Properties predicted by machine learning (not simulated directly):

Calculations on the (131) face of ZrGaSb2 in Cmcm with ML-r2SCAN yield an E_vac − EF of 4.31 eV.
With ML-r2SCAN+rVV10, we obtain for non-crystalline SiO2-ZrO2-Al2O3 (molar ratio 81.4:15.5:3.1) (remark: a learned potential made the glass) an E_form of -3.06 eV per atom.
With ML-r2SCAN+rVV10, we obtain for non-crystalline SnO2–Al2O3–MgO (65 mol% SnO2, 25 mol% Al2O3, 10 mol% MgO) (remark: a learned potential made the glass) a modulus of elasticity of 145 GPa.
Calculations on Sc2SI4 in Im-3m with ML-r2SCAN+rVV10 yield a modulus of rigidity (G) of 14.0 GPa.